These calculated values have been blurred a little, so none is exact.

The approximate HSE06 functional places the binding energy (positive if they attract) (between neutral defects) for As on N's site next to Fe on Ga's site in wurtzite GaN (P63mc) at 0.04 eV.
For the binding energy (positive if they attract) (between neutral defects) for La on Sr's site next to Na on Sr's site in tetragonal SrTiO3 (I4/mcm) (remark: sensitive to the host's soft mode; the perfect host can distort, which the reference lacks), the approximate HSE06 value is 3.05 eV.
We consider a sulfur divacancy (VS–VS) in 2H-tungsten disulphide, for which the approximate r2SCAN lowest energy found relative to the nearest pair (charge 0, 4.44 Å apart) is 0.3 eV.
Question: For substitutional C on Ge or Si sites at the Si$_{0.5}$Ge$_{0.5}$/Si(110) interface (1.19·10¹⁴ at./cm²) (remark: the alloy is an ordered stand-in), what is the segregation energy (from the interior of Si0.5Ge0.5) in approximate HSE06? Answer: -0.15 eV.
Turning to Sc on Hf's site next to a vacancy of O in HfO2 (Pca21), the approximate HSE06 binding energy (positive if they attract) (Sc_Hf(-1) + v_O(+1) → Sc_Hf–v_O(0)) amounts to about 0.58 eV.
In the approximate HSE06 description of F on N's site next to Si on Ga's site in wurtzite GaN (P63mc), the binding energy (positive if they attract) (Fermi level at the conduction band's bottom) is about 0.09 eV.
For reference, the approximate HSE06 binding energy (positive if they attract) (between neutral defects) for Ga on Al's site next to a vacancy of Al in α-Al2O3 (R-3c) (remark: Ga_Al–v_Al can rearrange into a lower defect; v_Al can rearrange into a lower defect) is 0.07 eV.
The approximate r2SCAN data give the transition level above valence band (+2/+1) for the carbon–sulfur complex (CB–SN) in boron nitride (BN) (F-43m, no. 216) (remark: C_B–S_N can rearrange into a lower defect) as about 3.04 eV.
The table lists the approximate r2SCAN energy relative to the main interface site (in place of Ga, in the third atomic layer of GaN) for the Mg-on-Ga or Mg-on-In substitutional defect at the interface of In$_{0.25}$Ga$_{0.75}$N on (0001) GaN (2.85·10¹⁴ at./cm²) as 0.1 eV.
Approximate r²SCAN+rVV10 with HSE06 band edges valence offset (film less substrate) for WSe$_{2}$(0001) with a BaMoO$_{4}$(001) overlayer: -3.1 eV.
Applied to the phosphorus–fluorine complex (P$_{Si}$–F$_{i}$) in quartz (silicon dioxide) (P3$_{2}$21, no. 154) (remark: the host may rearrange around P_Si–F_i(-2)), approximate HSE06 gives the metastable transition level below conduction band (-1/-2) as 1.49 eV.
The value we adopt for the approximate r²SCAN+rVV10 with HSE06 band edges hole barrier from the lower sheet into the upper of the 2D heterostructure ZrNCl/SbI$_{3}$ (remark: this method failed a lab check: barrier for holes) is about 0.81 eV.
The predicted metastable transition level below conduction band (0/-1) for the nitrogen–scandium complex (NO–ScHf) in o-hafnium dioxide (Pca2$_{1}$, no. 29), using approximate HSE06, is 3.76 eV.
Within approximate HSE06, the migration barrier (in all three dimensions) for the indium–vacancy pair moving on the gallium sublattice in zinc-blende gallium(III) phosphide (F-43m, no. 216, triply negative) (remark: The r2SCAN search in 216 sites also met a path whose top is at only about 2.1 eV) comes to about 2.29 eV.
